Estimated by a model fitted to DFT

Calculations on Mn migration by the interstitial mechanism in AlN [P63mc] (wurtzite, charge 0) with ML-predicted r2SCAN yield a migration barrier of 1.25 eV.